Estimates for ideal, clean interfaces

PtCoO₂(011̄2) on a neodymium monosulfide (100) substrate; ML-r2SCAN+rVV10; separation work 2.34 J/m^2
R-3 BiI3(0001) on Pmn21 Ag3AsS4(010); ML-r2SCAN+rVV10; separation work 0.23 J/m^2
Fm-3m Ag(111) on P41212 TeO2(100); ML-r2SCAN+rVV10 (remark: this method failed a lab check: work of separation); separation work 0.5 J/m^2
TmIn₃(111) on a titanium disilicide (010) (Fddd) substrate; ML-r2SCAN+rVV10; separation work 1.95 J/m^2
Pm-3m LuPd(110) on Pm-3m ZrIr3(111); ML-r2SCAN+rVV10; separation work 3.93 J/m^2
platinum(100) on a bismuth scandate (010) substrate; ML-r2SCAN+rVV10 (remark: this method failed a lab check: work of separation); separation work 1.78 J/m^2
Rh(001) on YB-ended YB2(11−21) (aluminium diboride structure); ML-r2SCAN+rVV10 (remark: this method has passed no lab check, and failed one on pairs that react); ideal work of separation (W_sep) 4.86 J/m^2
TbZn(100) on an IrGe(011) substrate; ML-r2SCAN+rVV10; separation work 3.61 J/m^2